1. two-layer HfZrSe$_4$: ML-r2SCAN+rVV10 (remark: this method failed a lab check) work of separation 0.285 J/m²
2. P-3m1 Ti2O(10-10) on C2/m Al2O3(100): ML-r2SCAN+rVV10 with HSE06 band edges (remark: this method failed a lab check) n-SBH 1.48 eV
3. C$_2$HoKO$_6$ (space group #15): ML-r2SCAN m$_h$ 3.6 m_e
4. Ti2NbMn (space group P4/mmm): ML-r2SCAN+rVV10 shear modulus G 43.2 GPa
5. AlGaN (Al content 18.75%)/InGaN (In content 25%), coherently strained to (0001)-oriented In$_{0.125}$Ga$_{0.875}$N: ML-HSE06 with spin–orbit coupling (remark: this method failed a lab check) VBO (Al$_{0.1875}$Ga$_{0.8125}$N relative to In$_{0.25}$Ga$_{0.75}$N) -0.28 eV
6. Ca2GeO4 (space group I4/mmm), interstitial Ru: an ML model of the study of a defect (r2SCAN, against HSE06's band edges) (remark: further charges may be stable) defect formation energy at mid-gap under the most favorable growth conditions 5.97 eV
7. Ti$_3$Ir in contact with 6H-SiC(0001): ML-r2SCAN interface energy per unit area 0.75 J/m²
8. Ge/Hf$_{0.7}$B$_{0.3}$O$_{1.85}$ interface: ML-r2SCAN with hybrid band edges (remark: a learned potential made the glass; this method failed a lab check) ΔE$_c$ (barrier for electrons) 3.01 eV
9. SrLa2Sn9 (space group P4/mmm), (001) surface: ML-r2SCAN S adsorption energy (r2SCAN) -1.24 eV
10. BaLa$_4$S$_5$ (space group #87): ML-r2SCAN+rVV10 plasma energy ħω_p 4.40 eV
11. CuHf$_3$In$_2$(001) slab (space group #129): ML-RPBE *OH adsorption energy ΔE from RPBE -0.28 eV
12. Hg0.5Zn0.5Te/Hg0.5Cd0.5Se0.1875Te0.8125 on CdTe(001): ML-HSE06 with spin–orbit coupling (remark: this method failed a lab check) VBO (Hg$_{0.5}$Zn$_{0.5}$Te relative to Hg$_{0.5}$Cd$_{0.5}$Se$_{0.1875}$Te$_{0.8125}$) 0.12 eV
13. Ge$_3$Lu$_2$O$_{10}$Sr (space group #11): ML-r2SCAN shear modulus G 45.3 GPa
14. K$_3$MoO$_5$ (space group #156), 300 K: ML-r2SCAN+U κ$_L$ (isotopically pure) 0.76 W/mK
15. GaHf$_4$Si(101) slab (space group #124): ML-r2SCAN work function 3.57 eV
16. Au$_4$MnPd$_9$Sb (space group #1): ML-r2SCAN formation energy -0.23 eV per atom
17. InN(11$\bar{2}$0) (P6$_3$mc) with an YN(100) (Fm$\bar{3}$m) overlayer: ML-r2SCAN+rVV10 with HSE06 band edges VBO (YN relative to InN) 0.66 eV
18. Ga$_2$MnNb$_2$Y (space group #139): ML-r2SCAN shear modulus G 52 GPa
19. Ir$_3$Nb$_2$RuZr$_6$ (space group #64): ML-r2SCAN plasma energy ħω_p 3.74 eV
20. FN$_2$Na$_2$O$_2$Rh$_3$ (space group #36): ML-r2SCAN shear modulus G 43.0 GPa
21. PtCu3Au2 (space group Cmmm), Cu and Au on each other's sites, charge: 0: ML-r2SCAN close anti-site pair energy 0.11 eV
22. As$_2$Be$_2$Sr(10$\bar{1}$0) slab (space group #164), from the bulk band edges: ML-r2SCAN IP 2.46 eV
23. Ge$_2$Li$_2$Te$_3$ (space group #164): ML-r2SCAN ε$_∞$ (r2SCAN) 16.7
24. Bi6HfO8(PO4)2 (space group C2), Al on Hf's site, in the growth that favours it most: ML-r2SCAN with HSE06 band edges (remark: further charges may be stable) midgap formation energy 0.14 eV